Values estimated by a neural network.

- Mn-Ni-V compound MnNi2V (Fm-3m): ML-r2SCAN meta-GGA bulk modulus B0 173 GPa
- Sc4TiN4 (scandium titanium nitride) (I4/m), (100) face: an ML model of the study of adsorption in HSE06 (starting from r2SCAN+rVV10's structures) H adsorption energy (HSE06) -1.03 eV
- OYFe (I4mm): ML-r2SCAN meta-GGA plasma energy 2.78 eV
- amorphous Zn39Sn28In26Ge7 oxide: ML-r2SCAN+rVV10 (remark: a learned potential made the glass) volumetric mass density 6.25 g cm⁻³
- interface of Al0.4375Ga0.5625As0.625Sb0.375 with In0.375Ga0.625As0.8125Sb0.1875 on a (001) GaSb substrate: ML-HSE06 with spin–orbit coupling (remark: this method failed a lab check) valence band lineup (first layer measured from the second layer) -0.05 eV
- ZnSiNa2 (I-42d), (110) face: ML-r2SCAN+rVV10 valence band maximum below the vacuum level 2.93 eV
- BaSnTe3 (barium tin telluride) (C2/m): ML-r2SCAN+rVV10 bulk modulus B0 24.0 GPa
- amorphous As16S16Lu9Te59: ML-r2SCAN with HSE06's shift (remark: a learned potential made the glass; this method failed a lab check) estimated Tauc optical gap 0.81 eV
- HfC(100) on an YSF(0001) substrate, coincidence cell 4: ML-r2SCAN+rVV10 (remark: this method failed a lab check) W_sep 0.80 J/m²
- Ti3S4 (titanium sulfide) (P63/m), (10-10) face: ML-r2SCAN meta-GGA ΔE_NH3* (r2SCAN) -1.75 eV
- LiHf2Ti4Si10S2 (P-4m2): ML-r2SCAN meta-GGA shear modulus μ 101 GPa
- Ge4TeSe3 (R3m), Cl_Te: ML-HSE06 hybrid DFT (remark: further charges may be stable) charge-state transition level (+1/0) referenced to the VBM 0.43 eV